These calculated values have been blurred a little, so none is exact.

For a H interstitial adjacent to a Sr substitutional on Hf in monoclinic HfO2 (P2_1/c, monoclinic), we find the approximate r2SCAN binding energy of the complex (> 0 is attractive) for Sr(Hf)²⁻ + H(i)⁺ ⇌ (Sr(Hf)–H(i))⁻ to be about 0.6 eV.
Note on a S substitutional on O adjacent to a Hf substitutional on Ga in monoclinic Ga2O3: metastable transition level (4+/3+) above Ev with approximate r2SCAN is about -0.9 eV.
For reference, the approximate HSE06 binding energy of the complex (> 0 is attractive) for neutral defects for an oxygen–beryllium divacancy in bromellite (BeO) is 7.3 eV.
For Tc in Ta at 600 K, we find the approximate r2SCAN strongest segregation energy to be -0.20 eV.
For the segregation energy from bulk GaAs for the Be-for-Ga or Be-for-In substitution at the heterointerface of In0.5Ga0.5P on (001)-oriented GaAs (1.56×10¹⁴ per cm²), the approximate HSE06 value is about 0.0 eV.
Using approximate r²SCAN+rVV10 with HSE06 band edges, we find that the hole Schottky barrier for Ba3P4(010) covered by TaN(10-10) [P-62m] (remark: this method failed a lab check: a barrier's change between two metals on one substrate) is 0.53 eV.
Note on the Si1−xGex (x = 0.84375)/Si1−xGex (x = 0.0625) interface, coherently strained to (001)-oriented Si0.90625Sn0.09375: valence-band edge of Si0.15625Ge0.84375 above that of Si0.9375Ge0.0625 with approximate HSE06 + SOC is 0.5 eV.
As for diffusion of Al-site Be via Al vacancies in zinc blende AlAs (-4 charge state) (remark: The guest and the vacancy have formal charges of one sign, so they may repel, and be kept together only by the definition), the migration barrier for 3D percolation with approximate HSE06 comes out at 1.97 eV.
The short answer is that the approximate HSE06 + SOC valence-band edge of Al0.9375Ga0.0625As above that of In0.6875Ga0.3125P for Al0.9375Ga0.0625As/In0.6875Ga0.3125P on GaAs(001) is about -0.06 eV.
Approximate r2SCAN | diffusion of N-site S via N vacancies in orthorhombic Si2N2O (+2 charge state) (remark: At the highest saddle the closed shell isn't the lowest electronic state) | highest saddle-point energy for solute jumps | 3.6 eV
The approximate r²SCAN+rVV10 with HSE06 band edges value of the conduction-band edge of CsCl above that of BiCuS2 for CsCl(100) on a BiCuS2(001) substrate is about 2.17 eV.
